Please note that all values here are machine-learned estimates of the indicated method's results, not actual calculations or measurements. Some random noise has been added.

For reference, the surrogate r²SCAN relaxed interfacial work of separation for W(110) in contact with SrMoO3(110) across an interface containing 1 ML of fluorine (remark: not checked against measurements) is about 1.59 J/m².
Method: surrogate HSE06; property: E_bind for neutral pair from neutral constituents (isolated defects minus complex); structure: a substitutional Al impurity at the Ga site next to Cr at an interstitial site (Al_Ga–Cr_i) in zinc-blende GaP; value: 0.9 eV.
Within the surrogate r²SCAN approximation, the relaxed work of separation (cost per unit area of detaching the film, with the impurity on the more favourable face) for Ti(0001) bonded to VSi-ended V3Si(001) with chlorine at an areal density of 3.7 nm^-2 in between (remark: not checked against measurements) takes the value 2.15 J/m².
The binding energy of the complex (neutral defects, positive = bound) for the Hf_Si-Hf_Si complex in diamond cubic elemental silicon (Fd-3m, no. 227), according to surrogate HSE06, is 1.7 eV.
Note on a missing Ga atom neighboring a Ti atom occupying a Ga lattice site in GaP: pairing energy for neutral defects (energy cost of separating the pair) with surrogate HSE06 is 1.98 eV.
For the work of separation for the Ag(111)-on-B-ended TiB2(0001) interface carrying 5.4e14 hydrogen atoms per square centimetre (remark: this method has passed no lab check, and failed one on pairs that react), the surrogate r2SCAN+rVV10 value is about 1.93 J/m².
The surrogate r²SCAN number for the solute segregation energy (energy with the dopant at its preferred interface site less that with it in the semiconductor) of substitutional antimony on the Ge site at the interface that Ge(001) forms with Ni2Ge (remark: an idealized interface) is -1.20 eV.
System: interstitial Pt next to interstitial Ti in zinc-blende GaP (F-43m); functional: surrogate HSE06; binding energy (positive if they attract) (between neutral defects): 1.2 eV.
The surrogate HSE06 prediction for the complex binding energy (neutral pair from neutral constituents, energy cost of separating the pair) of the complex formed by H at an interstitial site and Sc at an interstitial site in zincblende Si0.5Ge0.5 (F-43m, cubic, chemically ordered alloy) is 1.6 eV.
Question: For a cluster of one P and one S substituted next to a vacancy in diamond cubic Si (Fd-3m), what is the total association energy (energy released when the vacancy and all dopants come together, all species neutral) in surrogate HSE06? Answer: 4.8 eV.
